ML estimates for possibly hypothetical materials:

Task: estimate the ML-r2SCAN+rVV10 result for C14H14CoN2Se8 (P-1).
Answer: electron effective mass m* 6.4 m_0

Q: What does ML-r2SCAN+U give for triclinic SrMgMn(PO4)2 (P-1, no. 2)?
A: The bulk modulus B0 is 83 GPa.

Task: estimate the ML model of the study of a defect (r2SCAN+rVV10, against HSE06's band edges) result for Cl replacing S in hexagonal WS2 (tungsten disulfide) (P63/mmc, no. 194) (remark: further charges may be stable).
Answer: ΔHf of the defect at EF = E_VBM + Eg/2 in its most favorable growth limit 1.29 eV

Task: estimate the ML-r²SCAN result for the orthorhombic VRuSi4(001) surface (Cmmm, no. 65).
Answer: specific surface energy 1.82 J/m2

Task: estimate the ML-r2SCAN+rVV10 result for a Pnma Ir3Si4(100)/C2/m BaBi2O4(100) junction, fit 2 (remark: this method failed a lab check).
Answer: work per unit area to separate the interface into two free surfaces 1.33 J/m2

Task: estimate the ML-r²SCAN result for triclinic Al6V2IrRuAu9 (P1, no. 1).
Answer: plasma frequency 2.74 eV

Q: What does ML-r²SCAN give for the monoclinic Ag7Al3(010) surface (Pm, no. 6)?
A: The WF is 4.55 eV.

Task: estimate the ML-r2SCAN+rVV10 result for W0.82Sr0.13Al0.05Ox glass (remark: a learned potential made the glass).
Answer: density 5.35 g/cc

Task: estimate the ML-r2SCAN, from the Fermi surface result for tetragonal Al4Co4Cu2Ge3Rh3 (P-4m2, no. 115).
Answer: directionally averaged Drude plasma energy 4.10 eV

Q: What does ML-r2SCAN+U+rVV10 give for Ga2GeO5 (P-1)?
A: The G is 83 GPa.

Task: estimate the ML-r2SCAN+rVV10 result for hexagonal BeGa3Se4 (P63mc, no. 186) (at 300 K).
Answer: kL (no isotope scattering) 17.8 W m⁻¹ K⁻¹

Task: estimate the ML-r2SCAN+rVV10 with HSE06 band edges result for α-In2Se3 monolayer (octahedral In down) contacted by Sb(01-12) (remark: this method failed a lab check).
Answer: Schottky barrier height for electrons -0.41 eV